Machine-learning estimates, not calculations

surrogate r2SCAN+rVV10 run on SrMoO₄(001) covered by ZrGe₂(010) (remark: this method failed a lab check: work of separation) finished: work of interfacial separation = 1.45 J m⁻²
surrogate r2SCAN+rVV10 run on Pnma Ca2Sn(100) on R-3c AlF3(01-12) finished: work of interfacial separation = 0.74 J m⁻²
surrogate r2SCAN+rVV10 run on tetragonal MoO₂(100) covered by Cu₃Al(001) finished: work of interfacial separation = 1.39 J m⁻²
surrogate r2SCAN+rVV10 run on R-3m Ba3V2O8(0001) on R-3 La4Ti3O12(0001) finished: work of interfacial separation = 1.5 J m⁻²
surrogate r2SCAN+rVV10 run on LaOCl(001) covered by GaAs(110) finished: work of interfacial separation = 0.2 J m⁻²
surrogate r2SCAN+rVV10 run on Pa-3 PdSb2(100) on R-3m As(0001) finished: work of interfacial separation = 0.44 J m⁻²
surrogate r2SCAN+rVV10 run on Pm-3m YbHg(110) on Fm-3m Rb2PbCl6(110) (remark: this method failed a lab check: work of separation) finished: work of interfacial separation = 2.62 J m⁻²
surrogate r2SCAN+rVV10 run on Zr₅Te₄(100) covered by CoB(001) finished: work of interfacial separation = 1.93 J m⁻²
surrogate r2SCAN+rVV10 run on CaCO₃(0001) covered by AlSb(111)B finished: work of interfacial separation = 0.74 J m⁻²
surrogate r2SCAN+rVV10 run on KCl(100) covered by MgB₂(101̄1) (remark: this method failed a lab check: work of separation) finished: work of interfacial separation = 0.42 J m⁻²
surrogate r2SCAN+rVV10 run on NaCl(110) covered by Cs₂Se₃(010) finished: work of interfacial separation = 0.26 J m⁻²
surrogate r2SCAN+rVV10 run on Ca₄P₂O(101) covered by TiTc(110) (remark: this method failed a lab check: work of separation) finished: work of interfacial separation = 1.88 J m⁻²